ML estimates for materials that may not exist.

[ML-r²SCAN] Zn₄As₆N₁₂S (space group I4̄3m), N–S antisite pair, charge: 0: energy to exchange two nearby atoms = 4.1 eV